Machine-learning estimates, not calculations

formula, symmetry, case, theory, remark, result
rutile TiO2, -, complex of a Ga-for-O substitution and a Ta-for-Ti substitution, ML-HSE06 hybrid DFT, -, "binding energy (Ga_O^-1 + Ta_Ti^0 ⇌ (Ga_O-Ta_Ti)^-1, energy released on pairing) 0.24 eV"
θ-Al2O3, -, complex of a Cu-for-Al substitution and a N-for-O substitution, ML-HSE06 hybrid DFT, shallow levels aren't counted, (+3/+2) thermodynamic transition level above the valence band edge 0.43 eV
GeO2, P42/mnm, "Sr migration by the vacancy mechanism, rutile, on Ge's site, paired with a vacancy of Ge, charge -6", ML-r2SCAN meta-GGA, -, migration barrier 2.73 eV
h-BN, -, complex of a C-for-B substitution and Cl in an interstitial position, estimated HSE06 hybrid DFT, shallow levels aren't counted, (−1/−2) thermodynamic transition level below the conduction band edge 0.12 eV
hexagonal La2O3, P-3m1, complex of an Y-for-La substitution and Li in an interstitial position, surrogate HSE06 hybrid DFT, -, "binding energy (Y_La^0 + Li_i^-1 ⇌ (Y_La-Li_i)^-1, energy released on pairing) 0.22 eV"
c-Si, -, complex of substitutional Pt and Fe in an interstitial position, ML-HSE06 hybrid DFT, -, "binding energy (Pt_Si^-1 + Fe_i^0 ⇌ (Pt_Si-Fe_i)^-1, energy released on pairing) 0.91 eV"
zinc blende InP, F-43m, complex of a Re-for-In substitution and a Zn-for-In substitution, ML-estimated HSE06 hybrid DFT, -, "binding energy (Re_In^+1 + Zn_In^-1 ⇌ (Re_In-Zn_In)^0, energy released on pairing) 0.31 eV"
β-Si3N4, -, complex of antisite N on the Si sublattice and a Sn-for-Si substitution, estimated HSE06 hybrid DFT, shallow levels aren't counted, (−3/−5) thermodynamic transition level above the valence band edge 4.95 eV
alpha-BeO, -, complex of an In-for-Be substitution and a Mo-for-Be substitution, ML-HSE06 hybrid DFT, shallow levels aren't counted, (0/−1) thermodynamic transition level below the conduction band edge 2.64 eV
monoclinic ordered Hf0.5Zr0.5O2, Pc, "complex of a Cu-for-Zr substitution and antisite O on the Hf sublattice, an ordered alloy", surrogate HSE06 hybrid DFT, -, "binding energy (Cu_Zr^-3 + O_Hf^-2 ⇌ (Cu_Zr-O_Hf)^-5, energy released on pairing) 0.07 eV"
zinc blende ZnS, -, complex of O in an interstitial position and O in an interstitial position, ML-HSE06 hybrid DFT, -, "binding energy (O_i^0 + O_i^0 ⇌ (O_i-O_i)^0, energy released on pairing) 0.66 eV"
alpha-quartz SiO2, P3221, Sr on Si's site next to Zn on Si's site, ML-HSE06 hybrid DFT, -, "binding energy (Sr_Si^-1 + Zn_Si^-1 ⇌ (Sr_Si-Zn_Si)^-2, energy released on pairing) 1.06 eV"
ordered zinc blende In0.5Ga0.5As, -, "Fe diffusing interstitially, neutral charge state", ML-estimated r2SCAN meta-GGA, -, migration barrier 0.33 eV
cubic ZnTe, F-43m, complex of a S-for-Te substitution and Ni in an interstitial position, ML-estimated HSE06 hybrid DFT, shallow levels aren't counted, (+1/0) thermodynamic transition level above the valence band edge 0.47 eV
monoclinic HfO2, P2_1/c, complex of an As-for-O substitution and a Sc-for-Hf substitution, surrogate HSE06 hybrid DFT, shallow levels aren't counted, (+4/+2) thermodynamic transition level above the valence band edge 1.96 eV
4H-SiC, -, complex of an Al-for-Si substitution and a N-for-C substitution, ML-predicted HSE06 hybrid DFT, -, "binding energy (Al_Si^-1 + N_C^+1 ⇌ (Al_Si-N_C)^0, energy released on pairing) 0.96 eV"
tetragonal SrTiO3, I4/mcm, Hf on Ti's site next to W on Ti's site, ML-estimated HSE06 hybrid DFT, -, "binding energy (Hf_Ti^0 + W_Ti^0 ⇌ (Hf_Ti-W_Ti)^0, energy released on pairing) -0.09 eV"
α-SnO, P4/nmm, As on Sn's site next to In on Sn's site, surrogate HSE06 hybrid DFT, -, "binding energy (As_Sn^+1 + In_Sn^-1 ⇌ (As_Sn-In_Sn)^0, energy released on pairing) 0.3 eV"
monoclinic ZrO2, -, complex of a Mn-for-Zr substitution and the O vacancy, ML-predicted HSE06 hybrid DFT, -, "binding energy (Mn_Zr^-2 + V_O^-1 ⇌ (Mn_Zr-V_O)^-3, energy released on pairing) 0.4 eV"
tetragonal ZrSiO4, I4_1/amd, complex of an In-for-Zr substitution and the Zr vacancy, ML-HSE06 hybrid DFT, -, "binding energy (In_Zr^-1 + V_Zr^+1 ⇌ (In_Zr-V_Zr)^0, energy released on pairing) 0.36 eV"
zinc blende Si0.5Ge0.5, -, "complex of the Ge vacancy and Na in an interstitial position, an ordered alloy", ML-predicted HSE06 hybrid DFT, -, "binding energy (Fermi level at the valence band maximum, energy released on pairing) 0.62 eV"
alpha-GaN, -, complex of a Re-for-Ga substitution and a S-for-N substitution, surrogate HSE06 hybrid DFT, -, "binding energy (Fermi level at the valence band maximum, energy released on pairing) -1.95 eV"
ZB GaAs, -, complex of antisite As on the Ga sublattice and the Ga vacancy, ML-predicted HSE06 hybrid DFT, -, "binding energy (Fermi level at the valence band maximum, energy released on pairing) 0.72 eV"
HfSiO4, I41/amd, C on O's site next to Zr on Hf's site, estimated HSE06 hybrid DFT, -, "binding energy (C_O^+6 + Zr_Hf^0 ⇌ (C_O-Zr_Hf)^+6, energy released on pairing) -0.19 eV"
β-Ga2O3, -, "Se diffusing interstitially, neutral charge state", estimated r2SCAN meta-GGA, -, migration barrier 0.41 eV
tungstenite (WS2), P6_3/mmc, complex of a La-for-W substitution and an O-for-S substitution, ML-HSE06 hybrid DFT, -, "binding energy (La_W^+1 + O_S^0 ⇌ (La_W-O_S)^+1, energy released on pairing) 1.06 eV"
ZnO, P63mc, "P migration by the interstitial mechanism, wurtzite, charge +1", ML-predicted r2SCAN meta-GGA, -, migration barrier 1.16 eV
cubic CdTe, -, complex of a Br-for-Te substitution and F in an interstitial position, estimated HSE06 hybrid DFT, -, "binding energy (neutral pair from neutral constituents, energy released on pairing) 1.91 eV"
zinc blende BAs, -, "V_B-mediated Ge_B diffusion, 2+ charge state", estimated r2SCAN meta-GGA, -, migration barrier 4.11 eV
bixbyite Y2O3, -, complex of a Mo-for-Y substitution and a S-for-O substitution, ML-HSE06 hybrid DFT, -, "binding energy (Mo_Y^-1 + S_O^0 ⇌ (Mo_Y-S_O)^-1, energy released on pairing) 1.12 eV"
fcc Ag, -, V_Ag-mediated Pt_Ag diffusion, estimated r2SCAN meta-GGA, -, migration barrier 0.87 eV
wurtzite AlN, -, complex of a Fe-for-Al substitution and a Ti-for-Al substitution, ML-HSE06 hybrid DFT, -, "binding energy (Fermi level in the middle of the gap, energy released on pairing) 0.25 eV"